formula  space group  case  method  remark  transition level ε(+/0) measured from the VBM [eV]
lanthanum tantalum oxide LaTaO4  P21/c, #14  Ti atom occupying a Ta lattice site (TiTa)  ML-HSE06 hybrid DFT  further charges may be stable  1.0
MgTe  F-43m  interstitial Li  ML-HSE06 hybrid DFT  further charges may be stable  3.3
cesium magnesium hydride Cs4Mg3H10  Cmce, #64  Al atom occupying a Mg lattice site (AlMg)  ML-HSE06 hybrid DFT  further charges may be stable  3.8
BeB2C2  P-3m1, #164  Be self-interstitial (Be_i)  ML-r2SCAN with HSE06 band edges  further charges may be stable  1.6
Be2SnSiAs4  I-4, #82  Al atom occupying a Be lattice site (AlBe)  ML-HSE06 hybrid DFT  further charges may be stable  1.3
zirconium sulfide ZrS2  R-3m, #166  interstitial H (H_i)  ML-HSE06 hybrid DFT  further charges may be stable  1.7
La4N2Se3  C2/c, #15  I atom occupying a Se lattice site (ISe)  ML-HSE06 hybrid DFT  further charges may be stable  2.4
Ag6Mo10O33  P-1  Cl on O's site  ML-HSE06 hybrid DFT  further charges may be stable  1.8